Surrogate-model predictions

ML-r2SCAN+rVV10 gives Pm3̄m NbIr₃(111) on R3̄ calcium stannate (0001) (remark: this method failed a lab check: work of separation) an interfacial work of separation of 1 J/m^2. ML-r2SCAN+rVV10 gives P3̄m1 platinum ditelluride (0001) on Fm3̄m palladium(111) an interfacial work of separation of 2.1 J/m^2.